Task: estimate the ML-r2SCAN with HSE06 band edges result for a Cd-on-F antisite in SrCa2CdF8 (#47) (remark: further charges may be stable).
Answer: charge-state transition level (1+/0) referenced to the VBM 5.65 eV

Q: What does ML-r2SCAN with HSE06 band edges give for a S self-interstitial in As4S3 (#62) (remark: further charges may be stable)?
A: The charge-state transition level (1+/0) referenced to the VBM is 0.27 eV.

Q: What does ML-HSE06 hybrid DFT give for MgSi2Ir (#11)?
A: The estimated energy band gap is 0.00 eV.

Q: What does ML-r2SCAN meta-GGA give for Tl4C3NO8 (Cc)?
A: The mh* is 3.7 m0.

Q: What does ML-r2SCAN+rVV10 give for Ca2AcSm3Cu5 (#38)?
A: The incompressibility is 47.1 GPa.

Q: What does ML-r2SCAN+rVV10 give for tetragonal MgF2(110) grown on cubic SrN2O6(100) (remark: this method failed a lab check)?
A: The work of separation is 0.58 J/m².

Q: What does ML-r2SCAN+rVV10 with HSE06 band edges give for graphite/monolayer ZrNCl (remark: this method failed a lab check)?
A: The n-SBH is 0.24 eV.

Task: estimate the ML-HSE06+SOC result for an In0.5625Ga0.4375As/In0.375Al0.25Ga0.375As heterostructure on InP(110) (remark: this method failed a lab check).
Answer: valence band discontinuity ΔEv (positive if higher in In0.5625Ga0.4375As) 0.11 eV

Q: What does ML-r2SCAN with HSE06 band edges give for the GaN(0001)–PdTe2 interface (remark: this method failed a lab check)?
A: The n-SBH is 0.38 eV.

Task: estimate the ML-r2SCAN+rVV10 with HSE06 band edges result for monoclinic CuAl(10-1)/ε-GaSe(0001), coincidence cell 2 (remark: this method failed a lab check).
Answer: n-SBH 0.32 eV

Task: estimate the ML-r2SCAN+rVV10 result for a film of Li(110) on S-ended 211 MAX-type Ti2SC(0001) (remark: this method failed a lab check).
Answer: work of separation 2.43 J/m²

Task: estimate the ML-r2SCAN+rVV10 with HSE06 band edges result for cubic Ca3SnO(110)/rock-salt MgO(100).
Answer: valence band discontinuity ΔEv (positive if higher in Ca3SnO) 5.12 eV

Q: What does ML-r2SCAN+rVV10 with HSE06 band edges give for Fm-3m Au(110) on Cmmm CdUO4(010) (remark: this method failed a lab check)?
A: The n-SBH is 0.94 eV.

Q: What does ML-r2SCAN+rVV10 give for bilayer VOI2 (remark: this method failed a lab check)?
A: The work of separation is 0.258 J/m².

Task: estimate the ML-r2SCAN meta-GGA result for the In2AsP(110)–TiN interface.
Answer: interfacial energy 1.77 J/m²

Task: estimate the ML-r2SCAN+rVV10 with HSE06 band edges result for F replacing Se in La3AgSiSe7 (#173) (optimal growth conditions for forming the defect) (remark: further charges may be stable).
Answer: E_form (EF at midgap) 1.25 eV

Task: estimate the ML-r2SCAN meta-GGA result for the BAs(001)–V3Si interface.
Answer: interfacial energy 1.22 J/m²

Q: What does ML-r2SCAN meta-GGA give for a neutral O vacancy in YGeO (#11) (O-rich limit)?
A: The energy of formation is 6.07 eV.

Q: What does ML-r2SCAN meta-GGA give for the (10-11) surface of Ac2MgZrO6 (R32)?
A: The VBM depth below vacuum is 4.95 eV.

Q: What does ML-r2SCAN meta-GGA give for Al2O3 covered by VZr (remark: a learned potential made the glass; this method failed a lab check)?
A: The eWF is 3.63 eV.

Q: What does ML-r2SCAN+rVV10 give for non-crystalline In0.57Si0.3Te0.13O1.715 (remark: a learned potential made the glass)?
A: The material density is 5.34 g cm⁻³.

Q: What does ML-r2SCAN meta-GGA give for La11Bi5O24 (#5)?
A: The me* is 1.67 m0.

Q: What does ML-r2SCAN+U give for CaNi2O4 (#15)?
A: The me* is 3.0 m0.

Q: What does ML-r2SCAN meta-GGA give for the (106) surface of AgZnGaTe3 (I-42d)?
A: The surface energy σ is 0.32 J/m².